Calculated results with some random noise added

According to approximate HSE06, a C_i interstitial beside a scandium atom occupying a silicon site in 4H-SiC has a reaction energy gain for Sc_Si(-1) + C_i(-1) → Sc_Si–C_i(-2) of 0.9 eV. According to approximate HSE06, N on the O sublattice paired with a single Nb atom replacing Hf at nearest-neighbour distance in monoclinic HfO2 [P21/c] has an energy gain upon N_O(-1) + Nb_Hf(+1) → N_O–Nb_Hf(0) of 0.42 eV.